Rough figures, taken from calculations and perturbed at random.

Modelling I-42d MgGeAs2(001) on P4/nmm SmSF(001) (remark: 4f levels left out) with approximate r2SCAN+rVV10 with HSE06 band edges, one finds that the barrier height for electrons going from SmSF to MgGeAs$_{2}$ is 1.90 eV.
Density functional theory with approximate DFT (r2SCAN) puts the upper bound to the energy barrier for migration in three dimensions for antimony interstitial migration in tetragonal tin(II) oxide (P4/nmm, singly positive) at about 1.84 eV.
For reference, the approximate hybrid DFT (HSE06) pairing energy for neutral defects (energy released on pairing) for the aluminum–aluminum complex ($\mathrm{Al_{Si}}$–$\mathrm{Al_{Si}}$) in beta-trisilicon tetranitride is about -0.2 eV.
Approximate DFT (r2SCAN) 3D migration barrier for Mo migration by the interstitial mechanism in GaP (F-43m, zinc-blende, charge 0) (remark: If the spin changes on the way, to 4 unpaired electrons, the barrier in r2SCAN could be as low as 1.72 eV; If the spin changes on the way, to 4 unpaired electrons, the barrier in HSE06 could be as low as 1.74 eV; If the spin changes on the way, to 2 unpaired electrons, the barrier in r2SCAN in the smaller cell could be as low as 2.10 eV): 2.38 eV.
Q: What is the approximate hybrid DFT (HSE06) pairing energy for neutral defects (energy released on pairing) for the silicon–vacancy complex ($\mathrm{Si_{Ga}}$–$\mathrm{V_{Ga}}$) in gallium mononitride? A: about 1.95 eV.
For In migration by the vacancy mechanism in GaN (P63mc, wurtzite, on Ga's site, paired with a vacancy of Ga, charge -3), we find the approximate DFT (r2SCAN) upper bound to the energy barrier for migration in three dimensions to be 2.68 eV.
The entry for Mn migration by the interstitial mechanism in Al2O3 (C2/m, θ-phase, charge 0, unpaired electrons: 3) records the approximate DFT (r2SCAN) upper bound to the energy barrier for migration in three dimensions as about 2.6 eV.
Checked the approximate r2SCAN+rVV10 interfacial work of separation for a hexagonal Cr$_{2}$AlC (10$\bar{1}$0)/cubic GaN (110) junction (remark: this method failed a lab check: work of separation) and got about 1.3 J/m^2.
As for the oxygen–oxygen complex ($\mathrm{O_{N}}$–$\mathrm{O_{N}}$) in disilicon dinitride oxide (Cmc2$_{1}$) (remark: the host may rearrange around O_N–O_N(0); the host may rearrange around O_N–O_N(-1)), the (−/0) thermodynamic transition level above the valence band edge with approximate hybrid DFT (HSE06) comes out at about 5.64 eV.
For the interface between TiN and AlN (0001) (remark: this method failed its lab check), the hole injection barrier expected from approximate r2SCAN with HSE06 band edges is about 2.20 eV.
Going by approximate DFT (r2SCAN), the highest saddle-point energy for solute jumps for vacancy-assisted diffusion of substitutional nitrogen on oxygen sites in zinc monoxide (singly positive) should be 1.34 eV.
Checked the approximate r2SCAN (VASP, relaxed) energy of segregation from the bulk for Sb substituting for Si in plane 4 (site 1, 4 Si neighbors) at the a-Ti$_{0.50}$Si$_{0.50}$/Si interface, sample 17 and got about -0.10 eV.
With approximate DFT (r2SCAN), the migration energy in the (0 0 1) plane for vacancy-assisted diffusion of substitutional carbon on oxygen sites in wurtzite beryllium monoxide (P6$_{3}$mc, doubly negative) (remark: At the highest saddle the closed shell isn't the lowest electronic state) is about 5.0 eV.
System: the WSTe/WSe$_{2}$ vdW heterojunction; functional: approximate r2SCAN+rVV10 with HSE06 band edges; barrier height for electrons going from WSe$_{2}$ to WSTe: 0.95 eV.
In the approximate hybrid DFT (HSE06) description of vacancy-assisted diffusion of substitutional titanium on gallium sites in gallium mononitride (doubly negative), the migration energy in the (0 0 1) plane is 2.41 eV.
The predicted barrier height for electrons going from Mg$_{2}$Sn to KO for orthorhombic KO (111)/cubic Mg$_{2}$Sn (111), using approximate r2SCAN+rVV10 with HSE06 band edges, is 0.37 eV.
Our approximate r2SCAN (VASP, relaxed, force limit: 0.01) estimate of the energy of segregation from the bulk for P_Ge on the film side of the a-Ti$_{0.33}$(Si,Ge)0.67/Si$_{0.5}$Ge$_{0.5}$ contact (sample 4, site 4, neighbors: 2 Ti + 3 Ge + 1 Si) is about -0.70 eV.
In the approximate DFT (r2SCAN) description of a solid solution of copper in platinum at a temperature of 500 K, the ΔE$_{seg}$ (deepest site) is about 0.11 eV.
